Learned estimates of DFT results for possibly hypothetical materials (not first-principles results).

We ran ML-HSE06 on a (110)-oriented CdAu<sub>2</sub>SnSe<sub>3</sub>S surface (space group Pmn2<sub>1</sub>, orthorhombic) (from the bulk band edges) and found that its E<sub>vac</sub> − E<sub>VBM</sub> is 5.99 eV.
When Mg<sub>3</sub>IrO<sub>5</sub> (space group P-42<sub>1</sub>m, tetragonal) is calculated with ML-r2SCAN, the bulk modulus is 167 GPa.
When the junction between Y<sub>0.5</sub>La<sub>0.5</sub>GaO<sub>3</sub> and Ag<sub>0.5</sub>K<sub>0.5</sub>SbO<sub>3</sub>, strained to SrTiO<sub>3</sub> (001) is calculated with an ML model of a dielectric-dependent hybrid with spin–orbit coupling (remark: this method failed a lab check), the VBO (La<sub>0.5</sub>Y<sub>0.5</sub>GaO<sub>3</sub> relative to K<sub>0.5</sub>Ag<sub>0.5</sub>SbO<sub>3</sub>) is -0.69 eV.
When amorphous Sb26Zr33Se41 is calculated with ML-r2SCAN with HSE06's shift (remark: a learned potential made the glass; this method failed a lab check), the predicted Tauc optical gap is 1.55 eV.